Machine-learning estimates, not calculations

Formula; Functional; Remark; W_sep [J m-2]
bct Pa(101)/tetragonal ZnF2(100); estimated r2SCAN+rVV10; this method failed a lab check: work of separation; 2.93
monoclinic MgV2O6(001)/monoclinic BiO2(001); estimated r2SCAN+rVV10; -; 0.71